Properties predicted by machine learning for materials that may not exist (not calculations).

[ML-DFT (r2SCAN)] amorphous Ca54Co46 oxynitride with 45% N (remark: a learned potential made the glass): static relative permittivity = 14.8
[ML-DFT (r2SCAN)] amorphous Ge27In19Se54 (remark: a learned potential made the glass): static relative permittivity = 20.9
[ML-DFT (r2SCAN)] amorphous Te21Se79 (remark: a learned potential made the glass): static relative permittivity = 14.1
[ML-DFT (r2SCAN)] (HfO2)0.438(SiO2)0.379(Ta2O5)0.183 glass (remark: a learned potential made the glass): static relative permittivity = 11.6
[ML-DFT (r2SCAN)] (TiO2)0.704(Ta2O5)0.235(BaO)0.062 glass (remark: a learned potential made the glass): static relative permittivity = 24.5
[ML-DFT (r2SCAN)] (SnO2)0.678(SiO2)0.23(Nb2O5)0.093 glass (remark: a learned potential made the glass): static relative permittivity = 12.7
[ML-DFT (r2SCAN)] La26P10Te53S11 glass (remark: a learned potential made the glass): static relative permittivity = 25.6
[ML-DFT (r2SCAN)] amorphous W94Mo6 oxynitride with 73% N (remark: a learned potential made the glass): static relative permittivity = 19.7
[ML-DFT (r2SCAN)] (Al2O3)0.289(SiO2)0.519(B2O3)0.193 glass (remark: a learned potential made the glass): static relative permittivity = 4.98
[ML-DFT (r2SCAN)] (HfO2)0.795(Al2O3)0.163(B2O3)0.042 glass (remark: a learned potential made the glass): static relative permittivity = 15.5
[ML-DFT (r2SCAN)] amorphous Si25Ge12Se48Te15 (remark: a learned potential made the glass): static relative permittivity = 8.2
[ML-DFT (r2SCAN)] Sc13Si28As18S41 glass (remark: a learned potential made the glass): static relative permittivity = 10.0
[ML-DFT (r2SCAN)] amorphous Si88Zr12 oxynitride with 19% N (remark: a learned potential made the glass): static relative permittivity = 5.75
[ML-DFT (r2SCAN)] (Al2O3)0.449(ZnO)0.435(HfO2)0.116 glass (remark: a learned potential made the glass): static relative permittivity = 10.5
[ML-DFT (r2SCAN)] amorphous Ge19As15S55Se11 (remark: a learned potential made the glass): static relative permittivity = 6.87
[ML-DFT (r2SCAN)] Ge63Si37 glass (remark: a learned potential made the glass): static relative permittivity = 18.5
[ML-DFT (r2SCAN)] (ZrO2)0.63(Al2O3)0.205(Ta2O5)0.164 glass (remark: a learned potential made the glass): static relative permittivity = 18.0
[ML-DFT (r2SCAN)] (SiO2)0.57(Ta2O5)0.133(Bi2O3)0.133(HfO2)0.165 glass (remark: a learned potential made the glass): static relative permittivity = 10.9
[ML-DFT (r2SCAN)] (Ta2O5)0.398(TeO2)0.496(La2O3)0.105 glass (remark: a learned potential made the glass): static relative permittivity = 19.8
[ML-DFT (r2SCAN)] amorphous La55Hf39Ti6 oxide (remark: a learned potential made the glass): static relative permittivity = 22.9
[ML-DFT (r2SCAN)] Ge41As33Se26 glass (remark: a learned potential made the glass): static relative permittivity = 19.3
[ML-DFT (r2SCAN)] amorphous As79La21 oxide (remark: a learned potential made the glass): static relative permittivity = 11.4
[ML-DFT (r2SCAN)] Sr34Ge28As29S9 glass (remark: a learned potential made the glass): static relative permittivity = 17.1
[ML-DFT (r2SCAN)] (ZnO)0.817(Ga2O3)0.154(In2O3)0.03 glass (remark: a learned potential made the glass): static relative permittivity = 12.3